Rough figures, taken from calculations and perturbed at random

{"formula": "zircon, ZrSiO4", "case": "F on O's site next to F on O's site", "xc": "approximate HSE06", "remark": "the host may rearrange around F_O–F_O(-1); the host may rearrange around F_O(-1)", "binding energy (positive if they attract) (F_O(-1) + F_O(0) → F_O–F_O(-1)) [eV]": 0.55}
{"formula": "3C-SiC", "case": "single B atom replacing Si and B substituting for Si on neighbouring sites", "xc": "approximate HSE06", "position of the 0/-1 level above the VBM [eV]": 1.1}
{"formula": "c-Si", "case": "Al on Si's site next to interstitial Na", "xc": "approximate HSE06", "binding energy for all-neutral constituents [eV]": 1.88}
{"formula": "InGaZnO4", "sg": "P2/m", "case": "Al_Ga-Mg_Zn complex, an ordered alloy", "xc": "approximate HSE06", "reaction energy gain for Al_Ga(0) + Mg_Zn(0) → Al_Ga–Mg_Zn(0) [eV]": 0.15}
{"formula": "ZnTe", "case": "vacancy-assisted P on Te sites (with V_Te) in the +1 charge state, zinc-blende", "xc": "approximate r2SCAN", "migration energy (in all three dimensions) [eV]": 2.44}
{"formula": "diamond-cubic Ge", "sg": "Fd-3m", "case": "vacancy of Ge next to interstitial F", "xc": "approximate HSE06", "complex binding energy, v_Ge(-2) + F_i(-1) → v_Ge–F_i(-3) [eV]": 1.03}
{"formula": "HfZrO4", "sg": "Pc", "case": "Al on Hf's site next to Ti on Hf's site, an ordered alloy", "xc": "approximate HSE06", "remark": "Al_Hf–Ti_Hf(+1) can rearrange into a lower defect; Al_Hf–Ti_Hf can rearrange into a lower defect; the host may rearrange around Al_Hf–Ti_Hf(+1)", "(+1/0) level measured from the valence band maximum [eV]": 0.5}
{"formula": "α-Al2O3", "case": "Si_Al substitution next to a Ti_Al substitution", "xc": "approximate HSE06", "reaction energy gain for Si_Al(+1) + Ti_Al(+1) → Si_Al–Ti_Al(+2) [eV]": 0.47}